## Y4C5(010)/Ba2Bi2O5(10-1)
ML-r²SCAN+rVV10 results
remark: this method failed a lab check
W_sep: 2.19 J/m^2

## ZnPdF6(01-12)/PtAs2(100)
ML-r²SCAN+rVV10 results
remark: this method failed a lab check
W_sep: 1.23 J/m^2